Surrogate-model predictions for materials that may not exist (not calculations).

Calculations on Cs4Cd3F10 (space group I4/mmm) with ML-r2SCAN yield an electronic band gap at the r2SCAN level without SOC of 4.45 eV.